Estimates for ideal, clean interfaces

{"formula": "B2 TbZn(100)/tetragonal Cr5B3(001) interface", "xc": "ML-estimated r2SCAN+rVV10", "work of separation [J/m²]": 4.31}
{"formula": "P4/mbm Ta3B2(110) on R-3m PdCoO2(0001)", "xc": "ML-estimated r2SCAN+rVV10", "work of separation [J/m²]": 5.72}
{"formula": "cubic C(100)/monoclinic Al2O3(100) interface", "xc": "ML-estimated r2SCAN+rVV10", "work of separation [J/m²]": 1.23}
{"formula": "cubic NbC(100)/tetragonal Ba2ZrO4(001) interface", "xc": "ML-estimated r2SCAN+rVV10", "remark": "this method failed a lab check: work of separation", "work of separation [J/m²]": 0.75}
{"formula": "I-4 Ni3P(110) on Pm-3m VTc(110)", "xc": "ML-estimated r2SCAN+rVV10", "work of separation [J/m²]": 4.01}
{"formula": "tetragonal Ba2Nb5O9(001)/tetragonal Ca4Sb2O(001) interface", "xc": "ML-estimated r2SCAN+rVV10", "remark": "this method failed a lab check: work of separation", "work of separation [J/m²]": 0.89}
{"formula": "cubic MgPd(110)/orthorhombic PbCl2(101) interface", "xc": "ML-estimated r2SCAN+rVV10", "remark": "this method failed a lab check: work of separation", "work of separation [J/m²]": 0.76}
{"formula": "Fm-3m Pd(110) on Pnma Bi2S3(100)", "xc": "ML-estimated r2SCAN+rVV10", "remark": "this method failed a lab check: work of separation", "work of separation [J/m²]": 1.96}
{"formula": "orthorhombic FeB(001)/cubic YMg(100) interface", "xc": "ML-estimated r2SCAN+rVV10", "work of separation [J/m²]": 2.65}
{"formula": "pyroxene-type BiGaO3(100)/cubic CsH(100) interface", "xc": "ML-estimated r2SCAN+rVV10", "work of separation [J/m²]": 0.74}
{"formula": "P63/mmc Zr(10-11) on Fm-3m RbH(110)", "xc": "ML-estimated r2SCAN+rVV10", "remark": "this method failed a lab check: work of separation", "work of separation [J/m²]": 1.19}
{"formula": "cubic ZrOS(110)/orthorhombic PtO2(100) interface", "xc": "ML-estimated r2SCAN+rVV10", "work of separation [J/m²]": 1.99}
{"formula": "Fd-3m NdMg2(111) on P63/mmc Ti2GaC(0001)", "xc": "ML-estimated r2SCAN+rVV10", "work of separation [J/m²]": 2.88}
{"formula": "orthorhombic Y3Ge5(001)/cubic KMgF3(100) interface", "xc": "ML-estimated r2SCAN+rVV10", "remark": "this method failed a lab check: work of separation", "work of separation [J/m²]": 0.45}
{"formula": "cubic SrMg(110)/rhombohedral NdAlO3(10-14) interface", "xc": "ML-estimated r2SCAN+rVV10", "remark": "this method failed a lab check: work of separation", "work of separation [J/m²]": 1.29}
{"formula": "orthorhombic Y3Ge5(011)/orthorhombic CaZrO3(010) interface", "xc": "ML-estimated r2SCAN+rVV10", "remark": "this method failed a lab check: work of separation", "work of separation [J/m²]": 1.62}
{"formula": "hcp Er(10-11)/tetragonal Rb2CaH4(001) interface", "xc": "ML-estimated r2SCAN+rVV10", "remark": "this method failed a lab check: work of separation", "work of separation [J/m²]": 0.63}
{"formula": "I4/mcm TlInSe2(110) on Fm-3m CeO2(111)", "xc": "ML-estimated r2SCAN+rVV10", "work of separation [J/m²]": 0.62}
{"formula": "B2 NdCd(110)/cubic Cu3TaSe4(110) interface", "xc": "ML-estimated r2SCAN+rVV10", "remark": "this method failed a lab check: work of separation", "work of separation [J/m²]": 1.55}
{"formula": "Fm-3m Pd(110) on P6/mmm YSi2(11-20)", "xc": "ML-estimated r2SCAN+rVV10", "work of separation [J/m²]": 3.86}
{"formula": "R-3m LiRhO2(0001) on Fm-3m RbI(100)", "xc": "ML-estimated r2SCAN+rVV10", "work of separation [J/m²]": 0.61}
{"formula": "orthorhombic RuB2(001)/delafossite PtCoO2(01-12) interface", "xc": "ML-estimated r2SCAN+rVV10", "work of separation [J/m²]": 2.53}
{"formula": "hexagonal MgTe(10-10)/tetragonal TeO2(100) interface", "xc": "ML-estimated r2SCAN+rVV10", "work of separation [J/m²]": 0.96}
{"formula": "P-3c1 Mg4Ta2O9(0001) on P63/mmc BaAgP(0001)", "xc": "ML-estimated r2SCAN+rVV10", "work of separation [J/m²]": 0.97}